Estimated by a model fitted to DFT

## hexagonal Ru(10-10)/tetragonal HfH2(112) stack
estimated r2SCAN+rVV10 results
work of interfacial separation: 3.82 J/m²

## orthorhombic MoP2(010)/L10 MnPt(101) stack
estimated r2SCAN+rVV10 results
work of interfacial separation: 2.31 J/m²

## trigonal Er2O2Se(0001)/orthorhombic La3TaO7(110) stack
estimated r2SCAN+rVV10 results
work of interfacial separation: 1.18 J/m²

## cubic C(100)/orthorhombic CaH2(001) stack
estimated r2SCAN+rVV10 results
work of interfacial separation: 2.75 J/m²

## bcc Ta(110)/antifluorite Ir2P(110) stack
estimated r2SCAN+rVV10 results
work of interfacial separation: 5.25 J/m²

## Re(0001)/BeO(10−10) interface
estimated r2SCAN+rVV10 results
remark: this method failed a lab check: a work of adhesion's change between two substrates
work of separation (WoS): 0.89 J/m²

## cubic YH2(110)/zinc-blende AlSb(110) stack
estimated r2SCAN+rVV10 results
remark: this method failed a lab check: work of separation
work of interfacial separation: 1.21 J/m²

## Bi(0001)/NaTaO3(010) interface
estimated r2SCAN+rVV10 results
remark: this method failed a lab check: a work of adhesion's change between two substrates
work of separation (WoS): 0.33 J/m²

## In(101) on Nb2C(01−12) (anti-CdI2 structure)
estimated r2SCAN+rVV10 results
remark: this method has passed no lab check, and failed one on pairs that react
work of separation (WoS): 2.62 J/m²

## fcc Pd(110)/half-Heusler HoAuSn(110) stack
estimated r2SCAN+rVV10 results
remark: this method failed a lab check: work of separation
work of interfacial separation: 3.82 J/m²

## fcc Ag(100)/hexagonal Hf3Al3C5(0001) stack
estimated r2SCAN+rVV10 results
work of interfacial separation: 2.66 J/m²

## β-W(111)/bcc Cr(111) stack
estimated r2SCAN+rVV10 results
work of interfacial separation: 5.51 J/m²

## hexagonal Zr5Si3(0001)/FeB-type ZrGe(001) stack
estimated r2SCAN+rVV10 results
work of interfacial separation: 3.11 J/m²

## Cmc21 SrBi2Ta2O9(100) on Fm-3m CaS(100)
estimated r2SCAN+rVV10 results
work of interfacial separation: 1.16 J/m²

## P42/n Hf3Ge(100) on Fm-3m ScB12(100)
estimated r2SCAN+rVV10 results
work of interfacial separation: 5.23 J/m²

## cubic DyH2(110)/monoclinic Hf2Te(100) stack
estimated r2SCAN+rVV10 results
work of interfacial separation: 1.47 J/m²

## bcc Li(110)/TaN(10-11) (P-6m2) stack
estimated r2SCAN+rVV10 results
work of interfacial separation: 2.09 J/m²

## rock-salt ThP(100)/loellingite FeAs2(101) stack
estimated r2SCAN+rVV10 results
remark: this method failed a lab check: work of separation
work of interfacial separation: 2.06 J/m²

## orthorhombic ScAlN2(010) [wurtzite (10-10)]/aragonite-type NdBO3(101) stack
estimated r2SCAN+rVV10 results
work of interfacial separation: 1.72 J/m²

## tetragonal WSi2(001)/cubic ZnSe2(100) stack
estimated r2SCAN+rVV10 results
remark: this method failed a lab check: work of separation
work of interfacial separation: 1.38 J/m²

## tetragonal FePd(001)/ferroelectric orthorhombic HfO2(100) stack
estimated r2SCAN+rVV10 results
remark: this method failed a lab check: work of separation
work of interfacial separation: 2.07 J/m²

## rhombohedral Ba2NF(10-14)/hexagonal SrP(10-10) stack
estimated r2SCAN+rVV10 results
work of interfacial separation: 1.01 J/m²

## rhombohedral Ni3C(01-12)/tetragonal CuGaSe2(110) stack
estimated r2SCAN+rVV10 results
remark: this method failed a lab check: work of separation
work of interfacial separation: 2.12 J/m²

## monoclinic Sr2Ru3O10(10-1)/cubic LaCd(100) stack
estimated r2SCAN+rVV10 results
work of interfacial separation: 6.39 J/m²